Estimates from a network trained on simulations for known or invented materials (not calculations)

## Li2BeS2 in Ibam
ML-r²SCAN results
static dielectric constant: 9.5

## CuZrPSe5 in No. 2
ML-r²SCAN+rVV10 results
modulus of elasticity in shear: 12.3 GPa

## cubic MgO(100) covered by cubic TbMg(110)
ML-r²SCAN+rVV10 with HSE06 band edges results
remark: this method failed a lab check; 4f levels left out
n-type Schottky barrier height: 2.01 eV

## β-(AlxGa1−x)2O3 (x = 0.375)/β-Al1.25In0.25Ga0.5O3, pseudomorphic on β-Al0.25Ga1.75O3(010)
an ML model of a dielectric-dependent hybrid + spin-orbit coupling results
remark: this method failed a lab check
conduction band lineup (β-Al1.25In0.25Ga0.5O3 measured from β-Al0.75Ga1.25O3): -0.05 eV

## BaAuFe6 in No. 64
ML-r²SCAN results
ΔHf: 0.14 eV/atom

## face-centered cubic Rh, hafnium dissolved at low concentration
ML-r²SCAN results
solution energy E_sol (elemental solute reference): -2.62 eV

## Y3Sc2Zn8Rh4 in No. 123
ML-r²SCAN results
ΔHf: -0.58 eV/atom

## Ag2CoGeO4 in Pc, neutral Ge vacancy, Ge-rich
ML-r²SCAN+U results
ΔEf: 7.84 eV

## NbRh/AlGaSb2(001) Schottky contact
ML-r²SCAN results
interfacial energy γ: 0.33 J/m^2

## NaLi3Be12B4O20 in No. 14
ML-r²SCANh results
remark: without LO-TO splitting
top zone-centre optical mode: 1391 cm^-1

## ordered Cd0.5Zn0.5O in No. 7
ML-r²SCAN results
hole effective mass mp*: 1.79 m_e

## AlGaSiSe in Immm, (112) surface
ML-r²SCAN results
IP: 5.09 eV

## C7H5FN2S in No. 14
ML-r²SCAN+rVV10 results
effective mass of electrons: 5.1 m_e

## Dy2Nb3Si4 in No. 62, Si–Dy antisite pair, charge: 0
ML-r²SCAN results
E_f (close antisite pair): 4.90 eV

## M-TbTaO4, chlorine atom occupying an oxygen lattice site (Cl_O)
ML-r²SCAN with HSE06 band edges results
remark: further charges may be stable; 4f levels left out
donor level (+/0) above Ev: 4.32 eV

## CrP2 on Ge(001)
ML-r²SCAN results
interfacial energy γ: 1.30 J/m^2

## In0.1875Al0.125Ga0.6875As/AlxGa1−xAs (x = 0.4375), pseudomorphic on GaAs(001)
ML-HSE06 + spin-orbit coupling results
remark: this method failed a lab check
valence band lineup (In0.1875Al0.125Ga0.6875As measured from Al0.4375Ga0.5625As): 0.26 eV

## Al(111) on a Zr-terminated CaZrO3(010) substrate
ML-r²SCAN+rVV10 results
remark: this method failed a lab check
ideal work of separation: 1.21 J/m^2

## amorphous Fe–Nb–B alloy (62 at.% Fe, 15 at.% Nb and 23 at.% B)
ML-r²SCAN results
remark: a learned potential made the glass
per-atom formation energy: 0.00 eV/atom

## β-(AlxGa1−x)2O3 (x = 0.375)/β-(InxGa1−x)2O3 (x = 0.25), pseudomorphic on β-Al1.25Ga0.75O3(001)
an ML model of a dielectric-dependent hybrid + spin-orbit coupling results
remark: this method failed a lab check
valence band lineup (β-Al0.75Ga1.25O3 measured from β-In0.5Ga1.5O3): -0.29 eV

## Ti3Zn7 in No. 12, (111) surface plane
an ML model of the study of adsorption in HSE06 (starting from r²SCAN's structures) results
DFT-HSE06 adsorption energy of atomic nitrogen: -1.90 eV

## Ba3Na7Sr6Al25Zn3 in I4/mmm
ML-r²SCAN results
intrinsic resistivity at 300 K: 62 μΩ-cm

## Ca5Sn4 in No. 12
ML-r²SCAN results
K0: 39.0 GPa

## La6SiGeS6O4 in No. 62
ML-HSE06 results
optical dielectric constant: 6.49